Task: estimate the ML-r2SCAN result for PrAg(CO3)2 (C2/c, no. 15).
Answer: m_h* 9.5 mₑ

Q: What does ML-DD-RSH-CAM give for O vacancy in Sr3PbO (P63/mmc) (remark: further charges may be stable)?
A: The (+1/0) CTL above the VBM is 0.37 eV.